Estimates for ideal, clean interfaces

Calculations on a film of TiTe2(0001) on YPt3(111) with surrogate r²SCAN+rVV10 yield a work of separation of 1.4 J/m².

With surrogate r²SCAN+rVV10, we obtain for a film of InN(0001)A on SrIn2P2(0001) a work of separation of 2.2 J/m².

With surrogate r²SCAN+rVV10, we obtain for a film of TiAl3(112) on HfO2(010) [Pbca] (remark: this method failed a lab check: work of separation) a work of separation of 2.1 J/m².

Calculations on a film of AlTi4N3(0001) on trigonal SiO2(10-10) with surrogate r²SCAN+rVV10 (remark: this method failed a lab check: work of separation) yield a work of separation of 3.8 J/m².

With surrogate r²SCAN+rVV10, we obtain for a film of Cu3Ge(100) on trigonal La2O3(0001) (remark: this method failed a lab check: work of separation) a work of separation of 0.7 J/m².

With surrogate r²SCAN+rVV10, we obtain for a film of ZrGe2(010) on ThNi2(10-11) a work of separation of 3 J/m².

With surrogate r²SCAN+rVV10, we obtain for P21/c NdPO4(001) on I4/mmm Pr2O2Te(101) a work of separation of 0.9 J/m².

Calculations on a film of CaAg(010) on Ba3P14(010) with surrogate r²SCAN+rVV10 (remark: this method failed a lab check: work of separation) yield a work of separation of 1.1 J/m².

With surrogate r²SCAN+rVV10, we obtain for a film of β-W(111) on Cu(100) a work of separation of 4.2 J/m².

Calculations on a film of CuAl(001) on BaHfN2(001) with surrogate r²SCAN+rVV10 (remark: this method failed a lab check: work of separation) yield a work of separation of 1.3 J/m².

Calculations on Im-3m Mo(110) on F-43m ScPtSb(110) with surrogate r²SCAN+rVV10 (remark: this method failed a lab check: work of separation) yield a work of separation of 3.6 J/m².

With surrogate r²SCAN+rVV10, we obtain for Pnma MgB4(001) on I4/mcm KInTe2(110) a work of separation of 1.1 J/m².

With surrogate r²SCAN+rVV10, we obtain for a film of Tm(10-11) on Mo2GaC(0001) a work of separation of 3.9 J/m².

With surrogate r²SCAN+rVV10, we obtain for a film of VTc(110) on Hf2Ge(211) a work of separation of 4.3 J/m².

With surrogate r²SCAN+rVV10, we obtain for P213 RuSi(100) on Fm-3m CaSe(100) a work of separation of 1 J/m².

Calculations on P63/mmc Pm(0001) on P42/mnm RuO2(110) with surrogate r²SCAN+rVV10 yield a work of separation of 4.8 J/m².